| formula | method | remark | result |
|---|---|---|---|
| glassy copper-zirconium-phosphorus (47 at.% Cu, 11 at.% Zr and 42 at.% P) | ML-r2SCAN meta-GGA | a learned potential made the glass; the modulus is about 15% above a fully relaxed glass's | Young's modulus E 91 GPa |
| amorphous La52Zr20Ba15Hf13 oxide | ML-r²SCAN with HSE06's shift | a learned potential made the glass; this method failed a lab check | predicted optical band gap E_g from the Tauc plot 5.11 eV |